Neural-network predictions for materials that may not exist (not simulated directly)

We ran ML-r²SCAN on K6Sr3PaSe3F10 (P1, No. 1) (remark: without LO-TO splitting) and found that its ω_max(Γ) is 381 cm-1.

We ran ML-r²SCAN on BaNd2O4 (Cmcm) (remark: without LO-TO splitting) and found that its ω_max(Γ) is 541 cm-1.

We ran ML-r²SCAN on Cs2PtH4 (P42/mnm) (remark: without LO-TO splitting) and found that its ω_max(Γ) is 2054 cm-1.

When La2CaZrO6 (P21/c, No. 14) is calculated with ML-r²SCAN (remark: without LO-TO splitting), the ω_max(Γ) is 659 cm-1.

We ran ML-r²SCAN on BaZr2IrTe6 (C2/m) (remark: without LO-TO splitting) and found that its ω_max(Γ) is 206 cm-1.

When Cs4P2Se9 (C2/c, No. 15) is calculated with ML-r²SCAN (remark: without LO-TO splitting), the ω_max(Γ) is 473 cm-1.

When YTlF6 (R-3, No. 148) is calculated with ML-r²SCAN (remark: without LO-TO splitting), the ω_max(Γ) is 550 cm-1.

When In4P6N12Te (Cm, No. 8) is calculated with ML-r²SCAN (remark: without LO-TO splitting), the ω_max(Γ) is 1263 cm-1.

We ran ML-r²SCAN on Rh3Ge2 (R-3m, No. 166) (remark: without LO-TO splitting) and found that its ω_max(Γ) is 263 cm-1.

When La2FeVO6 (P21/c, No. 14) is calculated with ML-r2SCAN+U (remark: without LO-TO splitting), the ω_max(Γ) is 661 cm-1.

We ran ML-r²SCAN on PbGa2O4 (Ama2) (remark: without LO-TO splitting) and found that its ω_max(Γ) is 792 cm-1.

We ran ML-r²SCAN on Sr2UTeO8 (P21/c, No. 14) (remark: without LO-TO splitting) and found that its ω_max(Γ) is 806 cm-1.